# Surrogate-model predictions for materials that may not exist

Q: What does ML-r2SCAN give for a-SiO2/(Ag,Mo)O_x/a-HfO2 (Ag:Mo = 75:25 in the interlayer) (remark: a learned potential made the glass; this method failed a lab check; the HfO2 is largely crystalline)?
A: The V_th shift is -0.859 V.

Task: estimate the ML-r2SCAN result for a-SiO2/(Sc,Sn)O_x/a-HfO2 (Sc:Sn = 75:25 in the interlayer) (remark: a learned potential made the glass; this method failed a lab check; the HfO2 is largely crystalline).
Answer: V_th shift -0.148 V

Q: What does ML-r2SCAN give for amorphous SiO2/HfO2 with an oxide layer of 75% Gd and 25% U (remark: a learned potential made the glass; this method failed a lab check; the HfO2 is largely crystalline)?
A: The V_th shift is -0.306 V.

Q: What does ML-r2SCAN give for a-SiO2/(C,Ho)O_x/a-HfO2 (C:Ho = 75:25 in the interlayer) (remark: a learned potential made the glass; this method failed a lab check; the HfO2 is largely crystalline)?
A: The V_th shift is -0.487 V.

Q: What does ML-r2SCAN give for a-SiO2/(Bi,La)O_x/a-HfO2 (Bi:La = 75:25 in the interlayer) (remark: a learned potential made the glass; this method failed a lab check; the HfO2 is largely crystalline)?
A: The V_th shift is -0.712 V.

Q: What does ML-r2SCAN give for amorphous SiO2/HfO2 with an oxide layer of 75% Ti and 25% Ce (remark: a learned potential made the glass; this method failed a lab check; the HfO2 is largely crystalline)?
A: The V_th shift is -0.299 V.

Task: estimate the ML-r2SCAN result for a-SiO2/(Yb,Hg)O_x/a-HfO2 (Yb:Hg = 75:25 in the interlayer) (remark: a learned potential made the glass; this method failed a lab check; the HfO2 is largely crystalline).
Answer: V_th shift -0.550 V

Task: estimate the ML-r2SCAN result for a-SiO2/(In,Li)O_x/a-HfO2 (In:Li = 75:25 in the interlayer) (remark: a learned potential made the glass; this method failed a lab check; the HfO2 is largely crystalline).
Answer: V_th shift -0.423 V

Task: estimate the ML-r2SCAN result for a-SiO2/(Tb,Ge)O_x/a-HfO2 (Tb:Ge = 50:50 in the interlayer) (remark: a learned potential made the glass; this method failed a lab check; the HfO2 is largely crystalline).
Answer: V_th shift -0.211 V

Q: What does ML-r2SCAN give for a-SiO2/(P,Sc)O_x/a-HfO2 (P:Sc = 75:25 in the interlayer) (remark: a learned potential made the glass; this method failed a lab check; the HfO2 is largely crystalline)?
A: The V_th shift is -0.395 V.

Task: estimate the ML-r2SCAN result for amorphous SiO2/HfO2 with an oxide layer of 75% K and 25% Nb (remark: a learned potential made the glass; this method failed a lab check; the HfO2 is largely crystalline).
Answer: V_th shift -1.601 V

Q: What does ML-r2SCAN give for a-SiO2/(Lu,Y)O_x/a-HfO2 (Lu:Y = 75:25 in the interlayer) (remark: a learned potential made the glass; this method failed a lab check; the HfO2 is largely crystalline)?
A: The V_th shift is -0.270 V.

Q: What does ML-r2SCAN give for amorphous SiO2/HfO2 with an oxide layer of 75% Ta and 25% Sr (remark: a learned potential made the glass; this method failed a lab check; the HfO2 is largely crystalline)?
A: The V_th shift is -0.440 V.

Q: What does ML-r2SCAN give for amorphous SiO2/HfO2 with an oxide layer of 75% Dy and 25% B (remark: a learned potential made the glass; this method failed a lab check; the HfO2 is largely crystalline)?
A: The V_th shift is -0.310 V.

Q: What does ML-r2SCAN give for a-SiO2/(Sm,Te)O_x/a-HfO2 (Sm:Te = 50:50 in the interlayer) (remark: a learned potential made the glass; this method failed a lab check; the HfO2 is largely crystalline)?
A: The V_th shift is -0.532 V.

Task: estimate the ML-r2SCAN result for a-SiO2/(Li,Dy)O_x/a-HfO2 (Li:Dy = 50:50 in the interlayer) (remark: a learned potential made the glass; this method failed a lab check; the HfO2 is largely crystalline).
Answer: V_th shift -0.673 V